{"formula": "Sn0.86Zr0.14Ox glass", "xc": "ML-r2SCAN with HSE06's shift", "remark": "a learned potential made the glass; this method failed a lab check", "predicted Tauc gap [eV]": 2.66}
{"formula": "Cr4BiAgTe14", "sg": "I4, #79", "case": "Ag_Bi–Bi_Ag double antisite, charge: 0", "xc": "ML-r2SCAN", "energy to exchange two nearby atoms [eV]": 0.19}
{"formula": "Ag2HgGeTeS3", "sg": "P1", "case": "neutral Ag vacancy, Ag-rich", "xc": "ML-r2SCAN", "formation energy [eV]": 0.62}
{"formula": "Mo", "sg": "Im-3m", "case": "dilute Ca solute", "xc": "ML-r2SCAN", "heat of solution from its element [eV]": 2.86}
{"formula": "Al0.93Sn0.07O1.53 glass", "xc": "ML-r2SCAN with HSE06's shift", "remark": "a learned potential made the glass; this method failed a lab check", "predicted Tauc gap [eV]": 4.56}
{"formula": "Ti6SnTe12Ir9", "sg": "P42/mnm", "xc": "ML-r2SCAN", "predicted band gap [eV]": 0.00}
{"formula": "NbSc5N4", "sg": "F222, #22", "case": "(013) face", "xc": "ML-r2SCAN+rVV10", "surface energy [J/m2]": 1.80}
{"formula": "Fr2SnCl6", "sg": "P-1", "xc": "ML-r2SCAN+rVV10", "formation energy [eV/atom]": -1.80}
{"formula": "Sc6Tb3RbS14", "sg": "Cmm2, #35", "xc": "ML-r2SCAN+rVV10", "mean linear thermal expansion at 300 K [ppm/K]": 11.2}
{"formula": "Li2HfWN4", "sg": "Pmn21", "case": "neutral N vacancy, N-rich", "xc": "ML-r2SCAN", "formation energy [eV]": 3.73}
{"formula": "X2 oxyorthosilicate-type Y2SiO5(−111)/Sb(0001) interface", "xc": "ML-r2SCAN+rVV10", "remark": "this method failed a lab check", "work of separation [J/m²]": 0.42}
{"formula": "YbScTa2Te2O12", "sg": "C2/c", "xc": "ML-r2SCAN", "electron effective mass [m_e]": 43}